Output of a DFT surrogate for known or invented materials (not simulated directly)

[ML-r2SCAN] La2O3–ZrO2–Nb2O5 glass (29.7 mol% La2O3, 55.1 mol% ZrO2, 15.2 mol% Nb2O5) (remark: a learned potential made the glass): static dielectric constant = 24.0
[ML-r2SCAN with HSE06 band edges] ZnS (F-43m), Al on Zn's site (remark: further charges may be stable): transition level above valence band (+1/0) = 3.37 eV
[ML-r2SCAN] PtNb/a-Al2O3 interface (remark: a learned potential made the glass; this method failed a lab check): effective work function = 4.34 eV
[ML-r2SCAN] Ba12Na4AgPd (Cm): shear modulus = 4.77 GPa